Neural-network predictions for materials that may not exist (not simulated directly)

When the (001) face of PtZn4Lu4Y2O16 (P212121) (from the bulk band edges) is calculated with ML-r²SCAN, the E_vac − E_VBM is 5.43 eV. When P47Zr33Se20 glass is calculated with ML-r2SCAN+rVV10 (remark: a learned potential made the glass), the mass density ρm is 4.80 g/cm3. When BiGa2S4 (P4/nnc) (at 300 K) is calculated with ML-r2SCAN+rVV10, the lattice thermal conductivity without isotope scattering is 4.7 W/m-K. When C6H9LiO8 (P21) is calculated with ML-r2SCAN+rVV10, the shear modulus is 11.3 GPa.